Machine-learning estimates for possibly hypothetical materials (not first-principles results)

Calculations on amorphous Y$_{0.5}$Dy$_{0.5}$O$_{1.09}$N$_{0.27}$ on 4H-SiC with ML-r2SCAN with hybrid band edges (remark: a learned potential made the glass; this method failed a lab check; 4f levels left out) yield an electron barrier of -0.20 eV. Calculations on amorphous Y0.9B0.1O1.5 on 4H-SiC with ML-r2SCAN with hybrid band edges (remark: a learned potential made the glass; this method failed a lab check) yield an electron barrier of 0.15 eV. Calculations on amorphous Ho$_2$Ti$_2$O$_7$ on InGaP$_2$ with ML-r2SCAN with hybrid band edges (remark: a learned potential made the glass; this method failed a lab check; 4f levels left out) yield an electron barrier of 1.21 eV. With ML-r2SCAN with hybrid band edges, we obtain for amorphous Ge$_{0.6}$Y$_{0.4}$O$_{1.2}$ on InGaAs$_2$ (remark: a learned potential made the glass; this method failed a lab check) an electron barrier of 2.01 eV. With ML-r2SCAN with hybrid band edges, we obtain for amorphous SiO$_{1.71}$N$_{0.19}$ on 3C-SiC (remark: a learned potential made the glass; this method failed a lab check) an electron barrier of 3.68 eV. With ML-r2SCAN with hybrid band edges, we obtain for amorphous BO$_{1.09}$N$_{0.27}$ on ML WS$_2$ (remark: a learned potential made the glass; this method failed a lab check) an electron barrier of 2.97 eV. With ML-r2SCAN with hybrid band edges, we obtain for amorphous Hf$_{0.7}$Al$_{0.3}$O$_{1.35}$N$_{0.34}$ on GaN (remark: a learned potential made the glass; this method failed a lab check) an electron barrier of 1.53 eV. Calculations on amorphous B$_2$Si$_2$O$_7$ on Si with ML-r2SCAN with hybrid band edges (remark: a learned potential made the glass; this method failed a lab check) yield an electron barrier of 3.53 eV.